Estimates, from a fitted model

Columns: ML-estimated band gap energy [eV]; ML-estimated heat conductivity [W m⁻¹ K⁻¹]
Al0.5In0.5Sb: 1.1, 7.0
Na2HgGe2Pd2S8: 2.0, 1.0
S0.96Se0.04O2: 3.5, 2.1
NdNi0.06Sr0.94PO: 1.4, 1.7
CaCeO3: 3.9, 4.5
Fe1.7Ga0.3Te3: 0.07, 1.5
CsZn(BO2)3: 5.6, 2.6
Zn0.3In0.7CuSe2: 1.1, 2.7
Fe2.7075Ca0.1425O4: 2.0, 7.8
La0.02Sb1.98WO6: 2.5, 2.2
KCd4Ga5S12: 2.9, 1.7
Sb0.7As1.3O3: 3.7, 1.8
Lu2CCl1.9I0.1: 1.1, 3.7
CaZnP2O7: 6.6, 2.0
YCu0.8Tl0.2SSe: 1.7, 1.2
LiPSnO4: 4.2, 1.7
B0.9Ga0.1P: 2.1, 110
Al0.69Ga0.31N: 5.0, 30
K0.94Na0.06Ag3Se2: 1.0, 0.34
Mg3.2Sr0.8CdTe5: 2.4, 0.9
Ba5Hf3F22: 8.9, 1.8
YCu0.97H0.03OSe (P4/nmm): 2.6, 2.1
Cu2ZnSn0.28Si0.72S4: 2.4, 2.0
Na3Ga3Ni2Mo3O14: 1.8, 4.1